Estimated by a model fitted to DFT

monoclinic HfO2, nearest-neighbor pair of a P atom occupying a Hf site and substitutional Al on the Hf sublattice by ML-HSE06 (remark: shallow levels aren't counted) → ε(+2/+1) − E_V 0.45 eV